Machine-learning estimates, not calculations

Within ML-estimated r2SCAN+rVV10, YAg (110) [Pm-3m] grown on Nb4N5 (100) [I4/m] is found to have a work of separation of 2.71 J/m². Within ML-estimated r2SCAN+rVV10, P63/mmc Pt2Si3(0001) on P63/mmc Ho(10-11) is found to have a work of separation of 3.56 J/m². Within ML-estimated r2SCAN+rVV10, GeSe (001) [Pnma] grown on PbTe (110) [Fm-3m] is found to have a work of separation of 0.38 J/m². Hf5Al3N (10-10) [P6_3/mcm] grown on ScPt (110) [Pm-3m] was studied in ML-estimated r2SCAN+rVV10, where its work of separation equals 3.31 J/m². PaIr3 (110) [Pm-3m] grown on InS (010) [Pnnm] was studied in ML-estimated r2SCAN+rVV10 (remark: this method failed a lab check: work of separation), where its work of separation equals 2.92 J/m². Within ML-estimated r2SCAN+rVV10, TiC (100) [Fm-3m] grown on TiW (111) [Fd-3m] [bcc (111)] is found to have a work of separation of 3.38 J/m². CsN3 (100) [I4/mcm] grown on ZnS (10-10) [P6_3mc] [4H polytype] was studied in ML-estimated r2SCAN+rVV10, where its work of separation equals 0.5 J/m². SrGa4 (112) [I4/mmm] grown on Ta2N (0001) [P-31m] was studied in ML-estimated r2SCAN+rVV10, where its work of separation equals 3.14 J/m².